Estimated by a model fitted to DFT

ML-estimated r2SCAN+rVV10 predicts that a hexagonal Co (0001)/tetragonal CrO2 (100) stack has a work of separation of 2 J/m2.
ML-estimated r2SCAN+rVV10 gives a monoclinic NbTe2 (10-1)/cubic C (100) stack (remark: this method failed a lab check: work of separation) a work of separation of 1.3 J/m2.
ML-estimated r2SCAN+rVV10 gives Co (0001) on top of Nb2C (01−12) (remark: this method has passed no lab check, and failed one on pairs that react) a work of separation of 3.6 J/m2.
ML-estimated r2SCAN+rVV10 gives a monoclinic MoO2 (010)/B1 ErAs (100) stack a work of separation of 1.3 J/m2.
ML-estimated r2SCAN+rVV10 predicts that an orthorhombic Fe3Al2Si4 (010)/orthorhombic Sr2Nb2O7 (010) stack (remark: this method failed a lab check: work of separation) has a work of separation of 1.3 J/m2.
ML-estimated r2SCAN+rVV10 predicts that R-3m Bi4Se3(0001) on Pm-3m LaZn(110) has a work of separation of 1.9 J/m2.
ML-estimated r2SCAN+rVV10 predicts that a tetragonal Mo3B2 (201)/tetragonal CoPt (001) stack has a work of separation of 4.8 J/m2.
ML-estimated r2SCAN+rVV10 predicts that Fddd TiSi2(010) on F-43m CdS(110) (remark: this method failed a lab check: work of separation) has a work of separation of 1.2 J/m2.